Machine-learning estimates, not calculations

Task: estimate the ML-HSE06 result for the W_Hf substitutional defect and a single Na interstitial on neighbouring sites in polar orthorhombic HfO2 (Pca21).
Answer: pair binding energy at total charge +2 0.09 eV

Task: estimate the surrogate HSE06 result for the C_As-Re_Ga complex in ZB GaAs.
Answer: binding energy with the Fermi level at the conduction band's bottom -0.13 eV

Q: What does ML-estimated r2SCAN give for the Bi interstitial [-1] in germanium?
A: The activation energy for migration is 1.2 eV.

Task: estimate the ML-estimated HSE06 result for the C-on-Si substitution with the B-on-Si substitution as its nearest neighbour in β-Si3N4.
Answer: binding energy (positive if they attract) (B_Si(0) + C_Si(0) → B_Si–C_Si(0)) 0.92 eV

Task: estimate the ML-estimated HSE06 result for substitutional hafnium on the zirconium sublattice beside substitutional barium on the zirconium sublattice in monoclinic ZrO2.
Answer: binding energy in the neutral charge state 0.04 eV

Q: What does ML-predicted HSE06 give for the V_Sn-Be_i complex in rutile SnO2 (P42/mnm)?
A: The energy gain upon v_Sn(-4) + Be_i(+2) → v_Sn–Be_i(-2) is 5.41 eV.

Task: estimate the ML-HSE06 result for Ga in interstitial configuration in charge state +3 in cuprite Cu2O.
Answer: diffusion barrier 0.52 eV

Q: What does ML-estimated HSE06 give for oxygen on the nitrogen site paired with an extra, interstitial chlorine atom in sinoite (Si2N2O) (remark: shallow levels aren't counted)?
A: The 0/-2 thermodynamic level (from VBM) is 5.24 eV.

Q: What does surrogate HSE06 give for a complex of substitutional tin on the cerium sublattice and a nitrogen atom at an interstitial site in fluorite CeO2?
A: The fixed-charge binding energy (q = +5) is 0.97 eV.

Task: estimate the ML-estimated HSE06 result for a nearest-neighbor pair of a Ga_O substitution and fluorine on the oxygen site in rutile GeO2.
Answer: complex binding energy for total charge +4 -0.53 eV

Task: estimate the ML-predicted HSE06 result for Cu_int in charge state 0 in zinc-blende ZnTe.
Answer: rate-limiting migration barrier 0.3 eV

Q: What does estimated HSE06 give for substitutional Be on the In site and the Hf_In substitutional defect on neighbouring sites in bixbyite In2O3 (Ia-3)?
A: The binding energy (positive if they attract) (Be_In(-1) + Hf_In(+1) → Be_In–Hf_In(0)) is 0.52 eV.

Task: estimate the surrogate HSE06 result for N on C's site next to Si on C's site in diamond (remark: shallow levels aren't counted).
Answer: ε(0/-1) − E_V 4.3 eV

Q: What does estimated HSE06 give for the Ga_Si substitutional defect with substitutional Cl on the C site as its nearest neighbour in 3C-SiC (F-43m)?
A: The binding energy (positive if they attract) (Fermi level at the valence band's top) is 1.87 eV.

Task: estimate the ML-predicted HSE06 result for the La_Mo-Ni_i complex in 2H-MoS2.
Answer: charge-neutral pair binding energy 1.15 eV

Task: estimate the ML-estimated HSE06 result for the 1NN complex of the Ge-on-Si substitution with substitutional Ba on the Si site in α-quartz SiO2 (P3221).
Answer: binding energy for E_F pinned at mid-gap 0.09 eV

Q: What does ML-HSE06 give for the Cr_i defect as a nearest neighbour of one Na atom in an interstitial position in silicon (remark: shallow levels aren't counted)?
A: The ε(+2/+1) above the valence band maximum is 0.66 eV.

Task: estimate the ML-HSE06 result for the 1NN complex of the Li-on-Al substitution with one Ca atom in place of a host Al atom in sapphire (Al2O3).
Answer: reaction energy gain for Ca_Al(+1) + Li_Al(+1) → Ca_Al–Li_Al(+2) 1.16 eV

Task: estimate the ML-estimated DFT (r2SCAN) result for interstitial vanadium diffusion in zinc blende boron monoarsenide (charge state +1).
Answer: migration barrier 2.38 eV

Q: What does ML-predicted HSE06 give for the +3 state of interstitial N atoms in Y2O3 (bixbyite)?
A: The energy barrier for diffusion (excluding formation) is 1.06 eV.

Q: What does estimated HSE06 give for a complex of an Ag_In substitution and a Ni interstitial in zinc-blende InP?
A: The binding energy of the neutral pair is 1.64 eV.

Task: estimate the ML-estimated HSE06 result for interstitial Co next to interstitial H in beta-Ga2O3.
Answer: binding energy of the neutral pair -0.01 eV

Q: What does ML-predicted HSE06 give for a nearest-neighbor pair of Re at an Al site and As at an Al site in wurtzite AlN (P63mc)?
A: The binding energy, neutral complex from neutral partners is 0.8 eV.

Q: What does estimated HSE06 give for the Sb_Si-Be_i complex in zinc-blende SiGe (an ordered alloy)?
A: The binding energy (Fermi level at mid-gap) is 0.22 eV.